CeZr2Ge5Mo4N12 in R3m / ML-r2SCAN / magnetic moment: 0.001 μ_B/atom
Ca6La2Zn12Ni3Ir in P-42m / ML-r2SCAN / interband imaginary permittivity ε″ at 1.25 eV: 27.3